BaLaZn2 (P4/mmm, tetragonal) / ML-r2SCAN / estimated band gap 0.00 eV
Sr3YS4 (Fm-3m, cubic) / ML-r2SCAN+rVV10 / estimated band gap 0.00 eV
Ba6Ca4Th4Co3Sb16 (Cm, monoclinic) / ML-r2SCAN+rVV10 / estimated band gap 0.00 eV
Ca4Cu8Sn6RhAu (C2/m, monoclinic) / ML-r2SCAN / estimated band gap 0.00 eV
Na3Sr2CeTe6 (C2/m, monoclinic) / ML-r2SCAN+rVV10 / estimated band gap 0.00 eV
Y2HgCd (Fm-3m) / ML-r2SCAN / estimated band gap 0.00 eV
BaSr8Au4 (C2/m, monoclinic) / ML-r2SCAN / estimated band gap 0.00 eV
Ru5Fe7 (Imm2, orthorhombic) / ML-r2SCAN / estimated band gap 0.00 eV
Ba2Sc9SnGeSe17 (I-4m2, tetragonal) / ML-r2SCAN+rVV10 / estimated band gap 0.00 eV
Mn2Zn4Cu2Ni4W9 (C2, monoclinic) / ML-r2SCAN / estimated band gap 0.00 eV
Cs7O2(TaO4) (Pna2_1, orthorhombic) / ML-r2SCAN / estimated band gap 2.57 eV
Ta3W12TcN24 (P-31m, trigonal) / ML-r2SCAN / estimated band gap 0.00 eV
C8H10RaN4O8 (P-1, triclinic) / ML-r2SCAN+rVV10 / estimated band gap 3.70 eV
O14H13FN2PdTe (P-1, triclinic) / ML-r2SCAN+rVV10 / estimated band gap 2.68 eV
Na2OsCl6 (R-3, rhombohedral) / ML-r2SCAN+rVV10 / estimated band gap 0.36 eV
SrPd3AgIn (P-6m2, hexagonal) / ML-r2SCAN / estimated band gap 0.00 eV